Read every value below as a machine-learned estimate of what the stated method would give, not as a calculation or measurement. Some random noise has been added.

In this work, the association energy for neutral defects (energy released on pairing) for Co at an interstitial site paired with Ta at the Zr position in zircon (ZrSiO<sub>4</sub>) at the estimated HSE06 level is 0.3 eV.
Estimated HSE06 | a pair of adjacent defects in 1L WS2 comprising substitutional Zr on the W site and the Ni adatom | pair binding energy (energy of the isolated neutral defects minus that of the neutral pair) | 2.5 eV
We report the estimated HSE06 neutral binding energy (referenced to the two isolated neutral defects, positive if pairing is favoured) for a complex of one Al atom adsorbed on the sheet and an extra Hf atom on the monolayer at nearest-neighbour separation in 1L MoS2 as about 2.08 eV.
If you need the complex binding energy (sum of the two neutral formation energies minus that of the neutral pair) for Sb occupying one S site in the first coordination shell of the N_S substitutional defect in 1L WS2, estimated HSE06 gives 1.0 eV.
The value we adopt for the estimated HSE06 binding energy (positive if they attract) (between neutral defects) of nitrogen substituting for phosphorus neighboring an iron interstitial defect in zinc-blende InP is 0.76 eV.
What does estimated HSE06 give for the complex binding energy (neutral pair from neutral constituents, positive means attraction) of the (Mn_Sc–Hf_Sc) defect complex in cubic scandium(III) oxide (Ia-3)? about 0.4 eV.
Result for one Mn atom in place of a host Mo atom immediately neighbouring a vacancy on the S sublattice in 1L MoS2, estimated HSE06 level, pair dissociation energy (energy needed to split the neutral pair into isolated neutral defects): about 2.4 eV.
The entry for H on O's site next to interstitial Ru in hexagonal La2O3 (P-3m1) records the estimated HSE06 pairing energy (neutral pair from neutral constituents, positive if bound) as 3.3 eV.
The estimated HSE06 data give the E_b (positive = bound) for neutral defects for an arsenic–antimony defect pair (AsO–SbLa) in hexagonal lanthanum oxide as 2.93 eV.
